Surrogate-model predictions

At the ML-estimated DFT-HSE06 level, the complex formed by Mg at the Hf position and W at the Hf position in HfO2 (Pca21, #29) shows a binding energy (positive if they attract) (Fermi level at the host's own trapped hole's level) of 0.18 eV.
At the surrogate DFT-HSE06 level, In on Ga's site next to interstitial Na in wurtzite GaN (P63mc) shows a binding energy (positive if they attract) (between neutral defects) of 0.07 eV.
According to estimated DFT-HSE06, interstitial C next to interstitial Cu in 4H-SiC (P63mc) has a binding energy (positive if they attract) (Fermi level at mid-gap) of 1.04 eV.